1. Y3CuO6 in P42/nmc, (101) surface, from the bulk band edges: ML-DFT-HSE06 ionization potential 6.9 eV
2. Co(AlF₄)F(001) surface in C2/c, from the bulk band edges: ML-DFT-HSE06 ionization potential 8.8 eV
3. InAl4Sb5 in Imm2, (211) surface, from the bulk band edges: ML-DFT-HSE06 ionization potential 5.1 eV
4. Si(SO₄)₂(20-1) surface in C2/m, from the bulk band edges: ML-DFT-HSE06 ionization potential 10.7 eV